ML-r2SCAN+rVV10 gives monolayer GaS on Tl(0001) a work of separation without relaxation of 0.32 J/m^2.

ML-r2SCAN+rVV10 gives monolayer PtS2 on Mg(0001) a work of separation without relaxation of 2.00 J/m^2.

ML-r2SCAN+rVV10 predicts that an AuAl2 (111) contact to ML PtSe2 has a work of separation without relaxation of 0.91 J/m^2.

ML-r2SCAN+rVV10 gives monolayer GeS on HfTe2 a work of separation without relaxation of 0.27 J/m^2.